{"compound": "Ca3FeRhO6", "space_group": "P-1", "method": "ML-r²SCAN+U and HSE06", "electronic permittivity": 4.52}
{"compound": "Au(111) on Sn-ended Ti2SnC(0001) (211 MAX structure)", "method": "ML-r²SCAN+rVV10", "remark": "this method failed a lab check", "work of separation [J/m²]": 1.92}
{"compound": "F-43m ZnTe(110) on I-42d CuBSe2(110), fit 2", "method": "ML-r²SCAN+rVV10 with HSE06 band edges", "valence offset (film less substrate) [eV]": 0.09}
{"compound": "SI2O6", "space_group": "C2/c", "system": "Cl on O's site", "method": "ML-HSE06", "remark": "further charges may be stable", "transition level above valence band (+1/0) [eV]": 1.91}
{"compound": "In₀.₁₈₇₅Ga₀.₈₁₂₅As₀.₃₇₅P₀.₆₂₅/AlAs₀.₅P₀.₅ interface, (110) orientation, at the in-plane lattice constant of ZnSe", "method": "ML-HSE06 with spin–orbit coupling", "remark": "this method failed a lab check", "electron barrier from the first layer into the second [eV]": -0.16}
{"compound": "monoclinic Ba₂Ni₆Ge₄Ir₃Pt₂Rh₅", "space_group": "Pm", "method": "ML-r2SCAN", "estimated band gap [eV]": 0.00}
{"compound": "InAs0.625P0.375/In0.5Al0.25Ga0.25As on InAs(001)", "method": "ML-HSE06 with spin–orbit coupling", "remark": "this method failed a lab check", "electron barrier from the first layer into the second [eV]": 0.17}
{"compound": "orthorhombic ordered InAs₀.₂₅P₀.₇₅", "space_group": "Amm2", "system": "S incorporated on the P sublattice (SP), at the chemical potential limit most favorable to the defect", "method": "ML-r²SCAN+rVV10 with HSE06 band edges", "remark": "further charges may be stable", "formation energy with Fermi level in mid gap [eV]": -0.07}
{"compound": "tetragonal La₁₆Ni₃₁B₃₂C₁₆Sb", "space_group": "I4̄2m", "method": "ML-r2SCAN", "formation energy [eV per atom]": -0.49}
{"compound": "orthorhombic C₃H₁₀Ni₂N₂Se₂", "space_group": "Cmc2₁", "method": "ML-r²SCAN+rVV10", "electron effective mass [electron masses]": 3.5}
{"compound": "hexagonal potassium zinc antimonide (K₂Zn₃Sb₃)", "space_group": "P6₃/mcm", "method": "ML-r2SCAN", "remark": "without LO-TO splitting", "highest zone-center phonon [cm⁻¹]": 217}
{"compound": "LaScO₃/BaSnO₃ interface, (001) orientation, at the in-plane lattice constant of SrZr₀.₇₅Sn₀.₂₅O₃", "method": "an ML model of a dielectric-dependent hybrid with spin–orbit coupling", "remark": "this method failed a lab check", "hole barrier from the first layer into the second [eV]": 0.52}
{"compound": "monoclinic gallium telluride (GaTe)", "space_group": "C2/m", "system": "H interstitial (Hᵢ), at the chemical potential limit most favorable to the defect", "method": "ML-r²SCAN+rVV10 with HSE06 band edges", "remark": "further charges may be stable", "formation energy with Fermi level in mid gap [eV]": 1.65}
{"compound": "tetragonal Zn₄SnAs₂Se₃", "space_group": "I4̄m2", "method": "ML-r2SCAN", "bulk modulus [GPa]": 63}
{"compound": "Ba–Al–Ge–O glass (32 at.% Ba, 10.5 at.% Al, 3.2 at.% Ge and 54.2 at.% O)", "method": "ML-r²SCAN+rVV10", "remark": "a learned potential made the glass", "formation energy [eV/atom]": -3.00}
{"compound": "1T-TaSe₂/ML WSe₂ junction", "method": "ML-r²SCAN+rVV10 with HSE06 band edges", "remark": "this method failed a lab check", "electron barrier [eV]": 1.43}
{"compound": "Sc₃W/a-HfO₂", "method": "ML-r2SCAN", "remark": "a learned potential made the glass; this method failed a lab check", "effective work function [eV]": 3.34}
{"compound": "In₀.₅Ga₀.₅P/Al₀.₆₂₅Ga₀.₃₇₅As₀.₈₁₂₅Sb₀.₁₈₇₅ interface, (001) orientation, at the in-plane lattice constant of GaAs", "method": "ML-HSE06 with spin–orbit coupling", "remark": "this method failed a lab check", "hole barrier from the first layer into the second [eV]": -0.49}
{"compound": "NiAl(110)/sinoite-structured Si₂N₂O(110) stack", "method": "ML-r²SCAN+rVV10", "remark": "this method failed a lab check", "work of separation [J/m²]": 1.73}
{"compound": "orthorhombic cesium cadmium scandium fluoride (CsCdScF₆)", "space_group": "Imma", "method": "ML-r2SCAN", "formation energy [eV per atom]": -3.43}
{"compound": "GeSbS glass (atomic ratio Ge:Sb:S = 21:21:58)", "method": "ML-r²SCAN+D3", "remark": "a learned potential made the glass", "formation energy [eV/atom]": -0.21}
{"compound": "ZnAl14Si", "space_group": "Amm2", "method": "ML-r2SCAN", "plasma frequency [eV]": 9.24}
{"compound": "triclinic sodium orthogermanate (Na₄GeO₄)", "space_group": "P1̄", "system": "Ga incorporated on the Ge sublattice (GaGe)", "method": "ML-HSE06", "remark": "further charges may be stable", "transition level above valence band (0/-1) [eV]": 1.69}
{"compound": "Ama2 Sr2GeSe4(010) on P63/mmc MoSe2(0001)", "method": "ML-r²SCAN+rVV10 with HSE06 band edges", "valence offset (film less substrate) [eV]": 0.32}
{"compound": "tetragonal SrCa₂Er₃Cu₃S₉", "space_group": "P4̄m2", "method": "ML-r2SCAN", "electron effective mass [electron masses]": 0.53}
{"compound": "Bi–Ge–W–O glass (20.9 at.% Bi, 8 at.% Ge, 5.9 at.% W and 65.2 at.% O)", "method": "ML-r²SCAN+rVV10", "remark": "a learned potential made the glass", "formation energy [eV/atom]": -1.67}
{"compound": "triclinic C₁₃H₁₇NOS", "space_group": "P1̄", "system": "(011) surface, from the bulk band edges", "method": "ML-r2SCAN", "ionization energy [eV]": 5.17}
{"compound": "Ru5GaAl4", "space_group": "P4/mmm", "method": "ML-r2SCAN", "shear modulus [GPa]": 116}
{"compound": "rhombohedral CaMg₃Ga₅SnPt₄", "space_group": "R3̄m", "method": "ML-r2SCAN", "plasma frequency [eV]": 4.95}
{"compound": "tetragonal BaNiP₃Pt₅", "space_group": "P4/mmm", "method": "ML-r2SCAN", "formation energy [eV per atom]": -0.64}
{"compound": "monoclinic strontium cobalt iridium oxide (Sr₂CoIrO₆)", "space_group": "P2₁/c", "system": "neutral vacant O site (VO), O-rich chemical potentials", "method": "ML-r2SCAN", "formation energy [eV]": 3.09}
{"compound": "monoclinic potassium tetratitanate (K₂Ti₄O₉)", "space_group": "Pc", "method": "ML-r²SCAN+U", "shear modulus [GPa]": 36.8}